Machine-learning estimates, not calculations

compound  space group  system  functional  remark  result
c-Si  -  substitutional Au on the Si site in the first coordination shell of an interstitial Cl atom  ML-HSE06  -  binding energy (positive if they attract) (Fermi level at mid-gap) 1.14 eV
sapphire (Al2O3)  -  complex of silicon at an aluminum site and interstitial copper  ML-predicted HSE06  shallow levels aren't counted  transition level above valence band (0/-2) 7.22 eV
WS2  P63/mmc  mobile interstitial Mo in the 0 charge state, bulk 2H  ML-estimated r2SCAN  -  migration energy 1.46 eV
diamond-cubic Ge  Fd-3m  Cl on Ge's site next to Ru on Ge's site  ML-estimated HSE06  shallow levels aren't counted  thermodynamic charge transition level (+1/0) from the valence band 0.57 eV
tetragonal SrTiO3  I4/mcm  nearest-neighbor pair of a cobalt atom at an interstitial site and substitutional antimony on the strontium sublattice  ML-predicted HSE06  shallow levels aren't counted  transition level below conduction band (+3/+2) 1.4 eV
bixbyite In2O3  Ia-3  W on the In site paired with a W_In substitution  ML-HSE06  -  binding energy (attraction positive) for W_In(+3) + W_In(+3) + 2 e⁻ → W_In–W_In(+4) -0.97 eV
monoclinic ZrO2  -  Y-on-Zr substitution paired with the Ag-on-Zr substitution at nearest-neighbour distance  ML-predicted HSE06  -  neutral complex dissociation energy 0.9 eV
3C-SiC  -  Sc_C bound to a nearest-neighbour C vacancy in charge state -1  ML-r2SCAN  -  migration barrier 4.82 eV